Machine-learning estimates for materials that may not exist.

- tetragonal MgPdPtZn (I-4m2): ML-r2SCAN meta-GGA formation enthalpy -0.73 eV atom⁻¹
- MgCd3Se4 (P-43m), Cd and Mg on each other's sites, charge: 0: ML-r²SCAN+rVV10 defect formation energy E_form of a closely spaced antisite pair 0.00 eV
- CsLaTa2O7 (Pmc21): ML-r²SCAN+U clamped-ion dielectric permittivity ε(∞) 4.10
- tetragonal Li8N2Po (I41md), (101) facet, from the bulk band edges: ML-r2SCAN meta-GGA ionization energy 3.48 eV
- KxNa1−xTaO3 (x = 0.5)/PbZrO3 grown on SrZrO3(001): an ML model of a dielectric-dependent hybrid+SOC (remark: this method failed a lab check) valence band offset of K0.5Na0.5TaO3 with respect to PbZrO3 -0.69 eV
- Li4MnFeGe2Te4O4 (I-42m): ML-r2SCAN meta-GGA valence-band hole effective mass 1.63 m_e
- TlAcGeS4 (P21/m): ML-r2SCAN meta-GGA clamped-ion dielectric permittivity ε(∞) 5.57
- rhombohedral TiReIrAl (R-3): ML-r2SCAN meta-GGA bulk modulus B_0 250 GPa
- amorphous Si40Ba33Hf27 oxide: ML-r²SCAN+rVV10 (remark: a learned potential made the glass) volumetric mass density 5.23 g cm⁻³
- Pm-3m ScAl3(100) on P4/nmm SrTiN2(001): ML-r²SCAN+rVV10 with HSE06 band edges (remark: this method failed a lab check) n-type Schottky barrier 0.00 eV
- orthorhombic V3Ru (Immm), (001) facet: ML-r2SCAN meta-GGA surface formation energy 3.21 J/m2
- BaSr15Li2GeO19 (F222): ML-r2SCAN meta-GGA (remark: without LO-TO splitting) maximum zone-center phonon frequency (no LO-TO splitting) 559 1/cm
- amorphous GeAsTeSe (atomic ratio Ge:As:Te:Se = 22:17:50:11): ML-r²SCAN+D3 (remark: a learned potential made the glass) E_form 0.05 eV atom⁻¹
- cubic TiPd3 (Pm-3m), (110) facet: ML-r2SCAN meta-GGA surface formation energy 2.03 J/m2
- trigonal SrAlIO6 (P312): ML-r2SCAN meta-GGA average electron effective mass 0.66 m_e
- Ni2Ge on AlGaN2(10-10): ML-r2SCAN meta-GGA interfacial energy 1.93 J/m2